Surrogate-model predictions

Formula  Space group  System  Method  Result
wurtzite ZnO  P63mc  Lu occupying one Zn site next to Ga substituting for Zn  surrogate HSE06  binding energy for Ga_Zn(+1) + Lu_Zn(+1) → Ga_Zn–Lu_Zn(+2) -0.44 eV
wurtzite GaN  -  K in place of one Ga atom paired with La replacing a Ga atom  ML-predicted HSE06  binding energy (positive if they attract) (K_Ga(0) + La_Ga(0) → K_Ga–La_Ga(0)) 0.5 eV
zinc-blende InP  -  nearest-neighbor pair of a Zn atom occupying an In site and W on the In site  surrogate HSE06  binding energy of the complex formed via W_In(+1) + Zn_In(-1) → W_In–Zn_In(0) 0.33 eV
crystalline InGaZnO4, with Ga and Zn ordered in rows  -  nearest-neighbor pair of Zn at a Ga site and substitutional Be on the Ga sublattice  estimated HSE06  energy released by the reaction Be_Ga(0) + Zn_Ga(-1) → Be_Ga–Zn_Ga(-1) 0.21 eV
4H-carborundum  -  vanadium at the silicon position complexed with lanthanum at the carbon position  ML-predicted HSE06  binding energy Eb (positive = bound) for EF = Ev + Eg/2 1.74 eV
sinoite (Si2N2O)  -  Se on N's site next to Ti on Si's site  estimated HSE06  neutral complex dissociation energy 2.33 eV
hafnon, HfSiO4  -  Si substituting for Hf adjacent to the Sc_Si substitutional defect  ML-estimated HSE06  binding energy associated with Sc_Si(-1) + Si_Hf(0) → Sc_Si–Si_Hf(-1) 0.83 eV
diamond cubic Si  Fd-3m  In on the Si site paired with Mg in place of one Si atom  estimated HSE06  E_B (neutral) 1.65 eV